ML-r2SCAN meta-GGA gives tetragonal AlNbO₄ (No. 109) an absolute hydrostatic piezoelectric constant dh of 1.25 pC/N.